ML-r2SCAN+U and HSE06 gives MnTiV4O14 (space group Pm, no. 6) an effective d_33 along the optimum direction of 5 pC/N. ML-DFT-r2SCAN gives In4Ga2Te9 (space group P-4, no. 81) an effective d_33 along the optimum direction of 5 pC/N. ML-DFT-r2SCAN gives Al7Tl14In7Au2S29 (space group P-42c, no. 112) an effective d_33 along the optimum direction of 11 pC/N. ML-DFT-r2SCAN predicts that Ag2Al2SeS3 (space group P21, no. 4) has an effective d_33 along the optimum direction of 7 pC/N.